Li2SrO2 (space group P-3m1) | ML-r2SCAN + spin-orbit coupling | valence-band spin-splitting constant: 0.0000 eV Å
CdS4Sc2 (space group No. 227) | ML-r2SCAN + spin-orbit coupling | valence-band spin-splitting constant: 0.0000 eV Å